Learned estimates of DFT results for materials that may not exist:

* MnIrGe2 in C2/m, No. 12: ML-DFT (r2SCAN) 400–700 nm absorption cross section per volume of a sphere in water in the small-particle limit 12.2 μm²/μm³
* Ag8TaGa2 in C2/m, No. 12: ML-DFT (r2SCAN) 400–700 nm absorption cross section per volume of a sphere in water in the small-particle limit 15.3 μm²/μm³
* Ag2TiGa in Fm-3m, No. 225: ML-DFT (r2SCAN) 400–700 nm absorption cross section per volume of a sphere in water in the small-particle limit 13.2 μm²/μm³
* LaZrCu2Co2 in P-3m1, No. 164: ML-DFT (r2SCAN) 400–700 nm absorption cross section per volume of a sphere in water in the small-particle limit 14.0 μm²/μm³
* Rh2HoAs in Pmc21, No. 26: ML-DFT (r2SCAN) 400–700 nm absorption cross section per volume of a sphere in water in the small-particle limit 13.8 μm²/μm³
* Hf3Cu6Ga5 in Immm: ML-DFT (r2SCAN) 400–700 nm absorption cross section per volume of a sphere in water in the small-particle limit 16.1 μm²/μm³
* Ta4AlAuC2 in P-6m2, No. 187: ML-DFT (r2SCAN) 400–700 nm absorption cross section per volume of a sphere in water in the small-particle limit 14.2 μm²/μm³
* Lu2Ru2O7 in Fd-3m: ML-DFT (r2SCAN) 400–700 nm absorption cross section per volume of a sphere in water in the small-particle limit 7.71 μm²/μm³